Sc₂Mn₈NbPd (F-43m); ML-r²SCAN; CIELAB lightness L*: 80
CaSc₃Al₁₀Tl₉W₂ (P4/mmm); ML-r²SCAN; CIELAB lightness L*: 82
Hf₂Al₂AgPd (Cmmm); ML-r²SCAN; CIELAB lightness L*: 77
Ba₂IrAg₃Sn₄ (P-4m2); ML-r²SCAN; CIELAB lightness L*: 76
Sc2CaZr3N6 (C2/m); ML-r²SCAN; CIELAB lightness L*: 39
MgCoIrAl (P-6c2); ML-r²SCAN; CIELAB lightness L*: 82
Mo₂AsS₂ (P2₁/m); ML-r²SCAN; CIELAB lightness L*: 70
Ba₉Zn₆Bi₂Sb₁₄Au₈ (P222₁); ML-r2SCAN+rVV10; CIELAB lightness L*: 73
Ti₃FePo₂Te₇ (R-3); ML-r²SCAN; CIELAB lightness L*: 71
Nb₁₄RhIn (Cmmm); ML-r²SCAN; CIELAB lightness L*: 83
Pr6InP2Se3 (Immm); ML-r²SCAN; CIELAB lightness L*: 59
NbFe₄Ga₃ (Pmmm); ML-r²SCAN; CIELAB lightness L*: 78
MgNi6As3La (P-6m2); ML-r²SCAN; CIELAB lightness L*: 75
Ni5AuZn4 (P4/mmm); ML-r²SCAN; CIELAB lightness L*: 80
Ga2Cu2IrRhAu2 (R3m); ML-r²SCAN; CIELAB lightness L*: 80
CaSc₂Au₆ (C2/m); ML-r²SCAN; CIELAB lightness L*: 74